Surrogate-model predictions

estimated HSE06 run on monoclinic ordered Hf₀.₅Zr₀.₅O₂ (space group Pc), Lu_Hf–Re_Hf complex, an ordered alloy (remark: shallow levels aren't counted) finished: trap level E_t − E_v (4−/5−) = 5.51 eV
ML-estimated HSE06 run on monoclinic Ga₂O₃, Mo_Ga–Liᵢ complex (remark: shallow levels aren't counted) finished: trap level E_t − E_v (4+/3+) = 1.05 eV
ML-HSE06 run on cubic GaAs, La_Ga–v_Ga complex finished: E_bind ((La_Ga-v_Ga)²⁻ from La_Ga⁰ + v_Ga²⁻, positive means attraction) = 0.52 eV
ML-estimated HSE06 run on alpha-quartz SiO2 (space group P3221), Al on Si's site next to interstitial N (remark: shallow levels aren't counted) finished: trap level E_t − E_v (0/1−) = 4.2 eV
surrogate HSE06 run on monoclinic HfO2 (space group P21/c), Mn on Hf's site next to P on Hf's site (remark: shallow levels aren't counted) finished: trap level E_t − E_v (3−/4−) = 5.06 eV
surrogate HSE06 run on zinc blende InP (space group F4̄3m), As_In–Ga_P complex finished: E_bind ((As_In-Ga_P)¹⁺ from As_In¹⁺ + Ga_P⁰, positive means attraction) = 1.45 eV
ML-predicted HSE06 run on 2H-WSe₂, Ge_W–Zn_W complex finished: E_bind ((Ge_W-Zn_W)³⁻ from Ge_W¹⁻ + Zn_W²⁻, positive means attraction) = -0.53 eV
ML-HSE06 run on α-Al₂O₃, P_Al–Sn_Al complex finished: E_bind ((P_Al-Sn_Al)³⁺ from P_Al²⁺ + Sn_Al¹⁺, positive means attraction) = -0.76 eV
ML-estimated HSE06 run on zinc blende CdTe, C_Te–Nb_Cd complex finished: E_bind ((C_Te-Nb_Cd)¹⁺ from C_Te⁰ + Nb_Cd¹⁺, positive means attraction) = 0.47 eV
estimated HSE06 run on Si2N2O (space group Cmc21), As on O's site next to a vacancy of O (remark: shallow levels aren't counted) finished: trap level E_t − E_v (2+/1+) = 1.17 eV
ML-predicted HSE06 run on rutile SnO2 (space group P42/mnm), Hf on Sn's site next to Nb on Sn's site finished: E_bind ((Hf_Sn-Nb_Sn)¹⁺ from Hf_Sn⁰ + Nb_Sn¹⁺, positive means attraction) = 0.16 eV
estimated HSE06 run on wurtzite GaN (space group P6₃mc), Na_Ga–Gaᵢ complex finished: E_bind ((Na_Ga-Gaᵢ)¹⁺ from Na_Ga²⁻ + Gaᵢ³⁺, positive means attraction) = 4.83 eV